| crystal | symmetry | functional | interband ε2 (0.75 eV) |
|---|---|---|---|
| Ca8Y7CuSi29Ni14 | Fmmm | ML-DFT-r2SCAN | 35 |
| Fe<sub>4</sub>RuSi<sub>5</sub> | R-3m | ML-DFT-r2SCAN | 18 |
| La<sub>15</sub>AlZn<sub>2</sub>Rh<sub>10</sub>Au | P4mm | ML-DFT-r2SCAN | 45 |
| Zr<sub>3</sub>Sb<sub>2</sub>N<sub>2</sub> | R-3m | ML-DFT-r2SCAN | 27 |
| PtCuIn2 | P63/mmc | ML-DFT-r2SCAN | 27 |
| Mg<sub>3</sub>In | Pmmn | ML-DFT-r2SCAN | 59 |
| Ni<sub>4</sub>IrYb<sub>5</sub> | I-4 | ML-DFT-r2SCAN | 55 |
| ZrRuGe2 | Pbam | ML-DFT-r2SCAN | 34 |
| Nb11WB12 | Imm2 | ML-DFT-r2SCAN | 40 |
| SrGeAl<sub>6</sub> | P-3m1 | ML-DFT-r2SCAN | 58 |
| FeAg<sub>6</sub>Pd<sub>6</sub>Pt<sub>8</sub> | P6<sub>3</sub>/mmc | ML-DFT-r2SCAN | 71 |
| BaNpFe<sub>4</sub>P<sub>2</sub> | I4/mcm | ML-DFT-r2SCAN | 34 |
| Ba<sub>3</sub>Ir<sub>2</sub>Ni | P4/mmm | ML-DFT-r2SCAN | 23 |
| Y2BiSi2 | I4/mcm | ML-DFT-r2SCAN | 35 |
| Zr<sub>3</sub>P | I-4 | ML-DFT-r2SCAN | 52 |
| MgCaSn<sub>2</sub> | Cmcm | ML-DFT-r2SCAN | 27 |